Estimates, from a fitted model

For each compound: ML-estimated highest zone-centre phonon frequency [cm⁻¹]; ML-estimated bulk modulus B [GPa]; ML-estimated enthalpy of formation [eV/at.]; ML-estimated total thermal conductivity [W/(m K)]
Ca4Cu4Ge7O22 876, 100, -2.10, 4.04
Er0.98Ho0.02CuGe 225, 100, -0.67, 4.98
Ga2Cr6H4O17 1601, 160, -1.91, 3.37
Ba3Lu2Al3Si3F9 564, 65, -2.84, 4.56
ScCoGa0.02P0.98 (space group Pnma) 408, 150, -1.20, 5.6
NiPb 213, 100, -0.04, 38.8
SiO 870, 39, -2.12, 15.9
Fe4C3 782, 200, 0.07, 11.3
CrGaTe3 278, 32, -0.43, 1.67
RbNbSi2.2Ge0.8O9 1133, 67, -2.77, 1.96
Ba0.2RbPb0.8F3 407, 29, -2.78, 0.66
Ga5As6 279, 74, -0.39, 20.5
CsGaO2 734, 69, -2.12, 3.14
HfNF 710, 180, -2.82, 6.2
K2NaY4Cl15 287, 21, -2.52, 1.08
Tl3SbSe2.76Te0.24 207, 21, -0.34, 0.276